compound & theory & work of separation without relaxation [J/m2] \\
\hline
1L-phosphorene/RuAl(110) & ML-r2SCAN+rVV10 & 3.8 \\